Estimates, from a fitted model

For each compound: ML-estimated atomic volume Ω [Å³/atom]; ML-estimated highest zone-centre phonon frequency [meV]; ML-estimated thermal conductivity k [W/(cm K)]; ML-estimated fusion temperature [K]; ML-estimated shear modulus [GPa]
NaCsH$_{4}$S$_{2}$N$_{2}$O$_{6}$: 13.08 320 0.0080 635 10.8
W$_{5}$Tm$_{2}$O$_{18}$ (space group Pbcn, #60): 14.76 130 0.0206 1413 35.8
AgF$_{15}$Ni$_{2}$P$_{2}$: 13.15 110 0.0123 593 14.3
Eu4Bi2O9: 15.71 76 0.0252 1810 45.7
KLiTe$_{4}$: 32.8 32 0.0072 731 9.7
Gd$_{2}$Ba$_{2}$Si$_{4}$S$_{13}$: 23.4 72 0.0084 1409 20.2
PrHg$_{0.96}$Lu$_{0.04}$: 27.4 12 0.104 1363 20.1
KPbBe2Cd2O6F: 12.72 110 0.0222 1331 40.1
SnMn2C10S0.03O9.97Cl2: 17.93 230 0.0298 783 10.2
Ca2N8Ru7: 11.00 83 0.172 1616 103
AuRbO: 23.7 67 0.0121 1003 12.2
Cr2CaTi3O: 15.54 59 0.0367 1570 57
W$_{4}$Fe$_{2}$O$_{7}$ (space group Imma, #74): 11.42 79 0.056 1822 71
Ru$_{2}$Ga$_{6}$C$_{23}$O$_{23}$: 16.95 270 0.0411 785 11.0
CdH$_{8}$Pd$_{4}$O$_{5}$: 9.50 300 0.0422 730 20.3
Ti$_{2}$N$_{5}$F$_{11}$: 15.36 190 0.0160 370 8.8
V$_{4}$Ca$_{3}$Ba$_{2}$O$_{15}$: 14.21 120 0.0197 1539 34.1
Rb$_{7}$CaLa$_{2}$B$_{15}$O$_{30}$: 14.61 190 0.0181 1222 21.7
NiCa$_{2}$Ge$_{2}$S$_{6}$O: 21.1 78 0.0144 1279 22.9
Zn$_{2}$Be$_{3}$K$_{2}$Cl$_{12}$ (space group P2$_{1}$3, #198): 25.0 75 0.0091 608 8.1
NaH$_{3}$CSeO$_{7}$: 11.03 340 0.0118 545 14.3
Pb$_{4}$Bi$_{2}$CaO$_{12}$: 14.45 79 0.0144 1288 46.3
Cd$_{0.9}$Hg$_{0.1}$Te: 33.4 19 0.0160 1231 14.3
NiTa: 14.27 32 0.248 1843 76